{"compound": "Sr₂Hf₃Sc₃Cu₆Au₃", "space_group": "P2/m", "method": "ML-r2SCAN meta-GGA", "energy of the lowest-lying plasmon [eV]": 12.4}
{"compound": "Mo₂Fe₅Ir", "space_group": "Amm2", "method": "ML-r2SCAN meta-GGA", "universal anisotropy index A^U": 0.52}